Approximate values from a learned model (not simulated directly):

Cu2HfSe2O in C2/m by ML-r2SCAN + SOC -> valence-band spin-splitting coefficient α 0.000 eV Å
CsScCdSe3 in Cmcm, cesium antisite on the cadmium site by ML-r2SCAN+rVV10 with HSE06 band edges (remark: further charges may be stable) -> donor level (+1/0) below E_c 1.9 eV
Sc9Ti3P10 in Immm by ML-r2SCAN -> stiffness matrix element C66 77 GPa
ordered Hg0.25Zn0.75S in P-43m by ML-r2SCAN -> dimensionless Fröhlich coupling strength for electrons 0.6
RbTi2I6 in P-1 by ML-r2SCAN+U+rVV10 shifted to the HSE06 gap -> predicted blueshift of the absorption onset from the bandgap 0.06 eV
SrLa2Co7Pt5 in Pmmm by ML-r2SCAN -> minimum Drude plasma frequency over polarization directions 2.6 eV
Y3AgPt2 in Cmmm by ML-r2SCAN -> interband ε_2 at 0.5 eV 50
V4Cr16Ga3As in P4222 by ML-r2SCAN -> color coordinate L* 79